Compound; Symmetry; Case; Theory; Remark; Result
Ca2B2O5; P212121; -; ML-DFT-r2SCAN; without LO-TO splitting; highest-frequency Γ mode without LO–TO splitting 1476 1/cm
Ca₄Sc₃V₂Au₁₂; P6/mmm, No. 191; -; ML-DFT-r2SCAN; -; plasma energy ħω_p 2.78 eV
HgGa4As4Se; R3m; La on Hg's site; ML-DFT-HSE06; further charges may be stable; trap level Et − Ev (0/+) 0.96 eV
LaTa₃O₉; C2/m, No. 12; C incorporated on the O sublattice; ML-DFT-HSE06; further charges may be stable; trap level Et − Ev (0/+) 3.06 eV
tetragonal Hf₂Ge(211) deposited on MoSi2-type TaNi₂(001); -; -; ML-r2SCAN+rVV10; this method failed a lab check; interface separation energy 4.31 J m-2
Nb₀.₇Ba₀.₃O₂.₀₅ on top of MoS₂ monolayer; -; -; ML-r2SCAN with hybrid band edges; "a learned potential made the glass; this method failed a lab check"; CBO (Nb₀.₇Ba₀.₃O₂.₀₅ relative to MoS₂) 1.68 eV
BaCa₇Ni₂OsAu; R3, No. 146; -; ML-DFT-r2SCAN; -; formation enthalpy -0.10 eV/atom
W₂Ag₆Zn₃Ge₂; I4̄3m, No. 217; -; ML-r2SCAN, quasi-harmonic to first order; -; average linear CTE at 300 K (r2SCAN) 15.7 ×10⁻⁶ K⁻¹
SrTiN₂; P4/nmm, No. 129; Cr incorporated on the Ti sublattice; ML-r2SCAN with HSE06 band edges; further charges may be stable; trap level Et − Ev (0/+) 1.24 eV
Y₄MgPt₅; P4/mmm, No. 123; -; ML-DFT-r2SCAN; -; plasma energy ħω_p 5.82 eV
cubic Y₂Ti₂O₇(110)/tetragonal CuInSe₂(110) stack; -; -; ML-r2SCAN+rVV10 with HSE06 band edges; -; VBO (Y₂Ti₂O₇ relative to CuInSe₂) -2.82 eV
tetragonal YSi₂(001)/TiO₂(100) [P4₂/mnm] stack; -; -; ML-r2SCAN+rVV10 with HSE06 band edges; this method failed a lab check; electron barrier height 0.48 eV
Y₂O₃ on top of GaSb; -; -; ML-r2SCAN with hybrid band edges; "a learned potential made the glass; this method failed a lab check"; CBO (Y₂O₃ relative to GaSb) 1.96 eV
junction between Al₀.₆₈₇₅Ga₀.₃₁₂₅As and In₀.₈₇₅Ga₀.₁₂₅P grown on GaAs(001); -; -; ML-HSE06 with spin–orbit coupling; this method failed a lab check; VBO (Al₀.₆₈₇₅Ga₀.₃₁₂₅As relative to In₀.₈₇₅Ga₀.₁₂₅P) -0.03 eV
orthorhombic RuAs₂(010)/rhombohedral CaUO₄(112̄0) stack; -; -; ML-r2SCAN+rVV10 with HSE06 band edges; -; VBO (RuAs₂ relative to CaUO₄) 2.00 eV
Ca₈Bi₅P; I4̄, No. 82; -; ML-r2SCAN+rVV10; -; predicted band gap 0.00 eV
P4/nmm SrHBr(001) on Fm-3m MgSe(100); -; -; ML-r2SCAN+rVV10 with HSE06 band edges; -; VBO (SrHBr relative to MgSe) -1.61 eV
Ca₈Zn₃Sn₂Au₃; Cmmm, No. 65; -; ML-DFT-r2SCAN; -; formation enthalpy -0.62 eV/atom
C₈H₆F₂HgN₄; P2/c, No. 13; -; ML-r2SCAN+rVV10; -; hole effective mass 3.11 m_0
TiSi₂(021) surface; Cmcm, No. 63; -; ML-RPBE; -; Cl adsorption energy (RPBE) -1.05 eV
junction between β-In₀.₂₅Ga₁.₇₅O₃ and β-Al₀.₇₅Ga₁.₂₅O₃ grown on β-In₀.₂₅Ga₁.₇₅O₃(010); -; -; an ML model of a dielectric-dependent hybrid with spin–orbit coupling; this method failed a lab check; CBO (β-Al₀.₇₅Ga₁.₂₅O₃ relative to β-In₀.₂₅Ga₁.₇₅O₃) 0.91 eV
MgSe; Pm-3n; -; ML-r2SCAN+rVV10; -; predicted band gap 2.86 eV
melt-quenched amorphous aluminum tungsten tantalum oxide (Al₀.₄₃W₀.₃₃Ta₀.₂₄O₂.₂₃₅); -; -; ML-r2SCAN+rVV10; a learned potential made the glass; Young's modulus E 67 GPa
In3Ga6O10Br; Pnma; -; ML-DFT-r2SCAN; -; conduction-band effective mass 0.63 m_0